Crystal & Space group & Method & Refractive index (RI) \\
\hline
lithium tantalum oxide (LiTa$_3$O$_8$) & Cm & ML-HSE06 & 2.00 \\